Estimates for ideal, clean interfaces

When cadmium diarsenide (100) [I4_122] with a KPrS2(0001) [R-3m] overlayer is calculated with ML-r2SCAN+rVV10, the W_sep is 0.64 J m-2.
When P63/mmc Ti3SiC2(0001) on Fd-3m ZrMo2(110) is calculated with ML-r2SCAN+rVV10, the W_sep is 5.13 J m-2.
When diplatinum silicide (101) [I4/mmm] with a LaRh(010) [Cmcm] overlayer is calculated with ML-r2SCAN+rVV10, the W_sep is 2.51 J m-2.
When calcium(001)/scandium disilicate (110) (thortveitite type) is calculated with ML-r2SCAN+rVV10 (remark: this method failed a lab check: a work of adhesion's change between two substrates), the W_sep is 0.97 J m-2.
When Pm-3m BaMoO3(100) on Pm-3m Mg3NF3(100) is calculated with ML-r2SCAN+rVV10 (remark: this method failed a lab check: work of separation), the W_sep is 3.19 J m-2.
When germanium monosulfide (100) [Pnma] with a tantalum diarsenide (20-1) [C2/m] overlayer is calculated with ML-r2SCAN+rVV10 (remark: this method failed a lab check: work of separation), the W_sep is 0.55 J m-2.
When CoSn(10-10) [P6/mmm] with an iron platinum (001) [P4/mmm] overlayer is calculated with ML-r2SCAN+rVV10, the W_sep is 3.9 J m-2.
We ran ML-r2SCAN+rVV10 on NdGa2(10-11) [P6/mmm] with a tin(110) [I4_1/amd] overlayer and found that its W_sep is 1.65 J m-2.